Calculated results with some random noise added

approximate HSE06 run on 4H-SiC [P63mc], Ge on Si's site next to Mg on Si's site finished: Eb (Ge_Si^{0} + Mg_Si^{-2} → (Ge_Si–Mg_Si)^{-2}, > 0 is attractive) = 0.25 eV
approximate HSE06 run on silicon-I, complex formed by an aluminum substitutional and carbon in an interstitial position (remark: Al_Si–C_i can rearrange into a lower defect) finished: Eb (Al_Si^{-1} + C_i^{0} → (Al_Si–C_i)^{-1}, > 0 is attractive) = 1.19 eV